Values estimated by a neural network for real and hypothetical materials (not simulated directly):

According to ML-r2SCAN+rVV10, a-Si–Na–B–O (25.6 at.% Si, 6.8 at.% Na, 5.3 at.% B and 62.4 at.% O) (remark: a learned potential made the glass) has an average distance between bonded atoms of 1.78 Å. At the ML-r2SCAN+rVV10 level, a-GeSeS (atomic ratio Ge:Se:S = 22:31:47) (remark: a learned potential made the glass) shows an average distance between bonded atoms of 2.27 Å. At the ML-r2SCAN+rVV10 level, a-Sc–Ti–Y–O (15 at.% Sc, 12 at.% Ti, 10.5 at.% Y and 62.4 at.% O) (remark: a learned potential made the glass) shows an average distance between bonded atoms of 2.12 Å. According to ML-r2SCAN+rVV10, a-La–Na–O (27.2 at.% La, 21.4 at.% Na and 51.5 at.% O) (remark: a learned potential made the glass) has an average distance between bonded atoms of 2.43 Å. At the ML-r2SCAN+rVV10 level, a-GeSbTe (atomic ratio Ge:Sb:Te = 23:8:69) (remark: a learned potential made the glass) shows an average distance between bonded atoms of 2.74 Å. At the ML-r2SCAN+rVV10 level, amorphous Ba67B27Si6 oxide (remark: a learned potential made the glass) shows an average distance between bonded atoms of 2.51 Å. At the ML-r2SCAN meta-GGA level, ZrGaNi metallic glass (atomic ratio Zr:Ga:Ni = 84:12:4) (remark: a learned potential made the glass) shows an average distance between bonded atoms of 3.14 Å. According to ML-r2SCAN+rVV10, a-SnGeB (atomic ratio Sn:Ge:B = 5:21:74) (remark: a learned potential made the glass) has an average distance between bonded atoms of 2.09 Å. According to ML-r2SCAN+rVV10, amorphous Si38Ge16Se46 (remark: a learned potential made the glass) has an average distance between bonded atoms of 2.36 Å. According to ML-r2SCAN+rVV10, a-Ta–Si–Zr–O (17.1 at.% Ta, 10.4 at.% Si, 3 at.% Zr and 69.5 at.% O) (remark: a learned potential made the glass) has an average distance between bonded atoms of 1.87 Å. At the ML-r2SCAN+rVV10 level, amorphous Si55Ni36K9 oxide (remark: a learned potential made the glass) shows an average distance between bonded atoms of 1.95 Å. According to ML-r2SCAN+rVV10, a-Sn–Zn–In–Si–O (14.8 at.% Sn, 10.3 at.% Zn, 7.6 at.% In, 5.3 at.% Si and 62 at.% O) (remark: a learned potential made the glass) has an average distance between bonded atoms of 2.02 Å.